Estimates, from a fitted model

# ML-estimated band gap [eV]; ML-estimated melting point [K]
Cu<sub>0.7</sub>Al<sub>1.3</sub>Se<sub>1.9</sub>: 2.66 1318
Cu<sub>12</sub>P<sub>3.98</sub>As<sub>0.02</sub>S<sub>13</sub>: 2.24 1019
TlLu0.97Yb0.03Se2: 1.40 1574
Cu<sub>2.1</sub>Ca<sub>0.9</sub>InS<sub>4</sub>: 1.99 1282
As<sub>4</sub>Ge<sub>2</sub>HgMg: 0.78 943
I41/amd Ce0.01Lu0.99PO4: 8.74 1985
Mg<sub>3</sub>Te<sub>0.8</sub>Ru<sub>0.2</sub>O<sub>6</sub>: 2.64 1877
InP<sub>0.06</sub>Sb<sub>0.94</sub>: 0.18 803
Li1.5K1.5P: 1.68 1009
HoNi₀.₈₉₂₄Ge₀.₀₂₇₆Sb: 0.23 1774
LiP<sub>2</sub>Te<sub>6</sub>Y: 1.10 992
S<sub>6</sub>V<sub>2</sub>Zn: 0.73 1132
GeSbSe<sub>3</sub>: 1.10 842
BaHgSe4Sn: 2.21 1106
In0.58Ga0.42N: 1.66 1756
K<sub>0.4</sub>Rb<sub>0.6</sub>SbTe<sub>2</sub>: 0.62 845